{"formula": "β-Al1.25Ga0.75O3–β-Al0.75Ga1.25O3 heterointerface grown on β-Al0.25In0.25Ga1.5O3(010)", "xc": "an ML model of a dielectric-dependent hybrid with spin–orbit coupling", "remark": "this method failed a lab check", "ΔEv (first layer relative to the second layer) [eV]": -0.09}
{"formula": "amorphous Ge0.7Y0.23Al0.07O0.67N0.79", "xc": "ML-r2SCAN+rVV10", "remark": "a learned potential made the glass", "Young's modulus of elasticity [GPa]": 117}